About these data: all values are estimated by a machine-learned model of the named method and are neither calculated nor measured. Some random noise has been added.

In the surrogate DFT-HSE06 description of the dopant-decorated vacancy In2SnV in diamond cubic Si (Fd-3m), the overall cluster binding energy (all species neutral, positive when more stable than the fully separated parts) is about 4.5 eV.
The surrogate DFT-HSE06 functional places the neutral binding energy (referenced to the two isolated neutral defects, positive if pairing is favoured) for the nearest-neighbour pair of niobium at a site normally held by Te and tantalum substituting for Te in 1L-MoTe2 at 0.75 eV.
In the surrogate DFT-r2SCAN description of an interface between HfGe (FeB type) and Si(111) containing substitutional sulfur (remark: an idealized interface), the segregation energy (negative when the best interface site is more stable than a site inside the semiconductor) is -2.7 eV.
For the segregation energy of an extra platinum atom between lattice sites at the interface of ZrOs on Si(100) (remark: an idealized interface), surrogate DFT-r2SCAN yields -2.5 eV.
For reference, the surrogate r2SCAN+rVV10 film-substrate work of separation (including relaxation, with the impurity remaining on the surface where it is more stable) for B-terminated W2B(001) coated with Au(111), with 7.6e14 chromium atoms per square centimetre at the boundary (remark: this method has passed no lab check, and failed one on pairs that react) is about 3.39 J/m2.
[surrogate r2SCAN+rVV10] The work of adhesion (energy per area to part the interface into relaxed surfaces, leaving the impurity where the energy is lower) for W(110) on MgO(110) with nitrogen at an areal density of 3.3 nm^-2 where the two meet (remark: this method failed a lab check: a work of adhesion's change between two substrates) is about 1.65 J/m2.
This section concerns the In(101)-on-NaF(001) interface carrying 4.4e14 atoms/cm² of oxygen (remark: this method failed a lab check: a work of adhesion's change between two substrates), whose separation energy per unit area (after relaxation, impurity kept on the side that minimizes the energy) in surrogate r2SCAN+rVV10 is 0.41 J/m2.
Q: What is the surrogate DFT-HSE06 attachment energy (one extra neutral interstitial joining a neutral cluster, positive if bound) for the Cu_i defect attached to a vacant site bordered by one Se in substitutional positions in diamond-cubic Ge (Fd-3m)? A: 3.10 eV.
Result for the Pd(001)/rutile-type TiO2(110) stack with 1.4e15 atoms/cm² of boron between the layers (remark: this method failed a lab check: a work of adhesion's change between two substrates), surrogate r2SCAN+rVV10 level, relaxed separation work (lower of the values for leaving the impurity on the film or on the substrate): 1.4 J/m2.
The surrogate DFT-HSE06 result for the binding energy of the complex (neutral pair from neutral constituents, positive if bound) of an interstitial niobium atom neighboring a strontium dopant on a zinc site in zincblende zinc(II) sulfide (F-43m) is 0.8 eV.
In the surrogate r2SCAN+rVV10 description of Pt(001) in contact with Pd-terminated PdCoO2(0001) across an interface containing a sheet density of 4.9e14 boron atoms per cm² (remark: this method has passed no lab check, and failed one on pairs that react), the interfacial work of separation is 4.8 J/m2.
